Rough figures, taken from calculations and perturbed at random

compound, space group, system, method, remark, result
monoclinic HfO2, P21/c, N on O's site next to S on O's site, approximate DFT-HSE06, N_O–S_O(+7) has rearranged away from the named sites; N_O–S_O(+7) may not be converged; the host may rearrange around N_O(+3); a level of N_O–S_O may be missing, complex binding energy (positive if bound) for (N_O–S_O) (q = +7) formed from N_O (q = +3) + S_O (q = +4) 1.72 eV
diamond cubic elemental silicon, "Fd-3m, cubic", (Cr_i–Al_Si) defect complex, approximate DFT-HSE06, -, complex binding energy (positive if bound) for neutral defects 1.8 eV
3C-carborundum, -, (N_C–Al_Si) defect complex, approximate DFT-HSE06, Al_Si(0) may not be converged, complex binding energy (positive if bound) for neutral defects 3.68 eV
quartz (silicon(IV) oxide), "P3221, trigonal", (Mg_Si–Ga_Si) defect complex, approximate DFT-HSE06, the host may rearrange around Mg_Si(0), complex binding energy (positive if bound) for (Ga_Si–Mg_Si) (q = -1) formed from Ga_Si (q = -1) + Mg_Si (q = 0) 1.15 eV
β-gallium sesquioxide, -, (N_O–Ge_Ga) defect complex, approximate DFT-HSE06, -, complex binding energy (positive if bound) for (Ge_Ga–N_O) (q = 0) formed from Ge_Ga (q = +1) + N_O (q = -1) 0.72 eV
w-aluminium nitride, -, (Mg_Al–C_N) defect complex, approximate DFT-HSE06, C_N–Mg_Al(+5) can rearrange into a lower defect; C_N–Mg_Al(+5) may not be converged; C_N(+5) may not be converged, complex binding energy (positive if bound) for (C_N–Mg_Al) (q = +5) formed from C_N (q = +5) + Mg_Al (q = 0) 2.34 eV
theta-aluminum(III) oxide, -, (Mg_Al–Mg_Al) defect complex, approximate DFT-HSE06, -, complex binding energy (positive if bound) for (Mg_Al–Mg_Al) (q = -1) formed from Mg_Al (q = -1) + Mg_Al (q = 0) -0.1 eV